Values estimated by a neural network for possibly hypothetical materials (not calculations):

SrₓPb₁₋ₓTiO₃ (x = 0.5)/BiLuO₃ heterojunction (substrate: GdScO₃(001)) | an ML model of a dielectric-dependent hybrid + SOC (remark: this method failed a lab check) | hole barrier from the first layer into the second -0.15 eV
CaSnO₃/NaSbO₃ heterojunction (substrate: PbSnO₃(001)) | an ML model of a dielectric-dependent hybrid + SOC (remark: this method failed a lab check) | hole barrier from the first layer into the second -0.20 eV
PbZrₓTi₁₋ₓO₃ (x = 0.25)/BaTiO₃ heterojunction (substrate: PbTiO₃(001)) | an ML model of a dielectric-dependent hybrid + SOC (remark: this method failed a lab check) | hole barrier from the first layer into the second 0.73 eV
β-Al₀.₂₅In₀.₂₅Ga₁.₅O₃/β-Al₁.₂₅In₀.₅Ga₀.₂₅O₃ heterojunction (substrate: β-AlIn₀.₅Ga₀.₅O₃(010)) | an ML model of a dielectric-dependent hybrid + SOC (remark: this method failed a lab check) | hole barrier from the first layer into the second 0.19 eV